Sample: cubic Cs2RbWF6 (Fm-3m, #225). Known ML-estimated in-plane lattice constant: 9.20 angstroms.
Sample: I41/amd SmV0.9As0.1O4. Known ML-estimated in-plane lattice constant: 6.63 angstroms.
Sample: cubic LiZn0.65Ga0.35 (Fd-3m, #227). Known ML-estimated in-plane lattice constant: 8.87 angstroms.
Sample: tetragonal KGe2Sb2 (P42/mnm, #136). Known ML-estimated in-plane lattice constant: 6.97 angstroms.